Surrogate-model predictions

Calculations on Y on Hf's site next to interstitial Fe in monoclinic HfO2 (P21/c) with ML-HSE06 yield a binding energy (positive if they attract) (Y_Hf(-1) + Fe_i(+4) → Y_Hf–Fe_i(+3)) of 1.21 eV.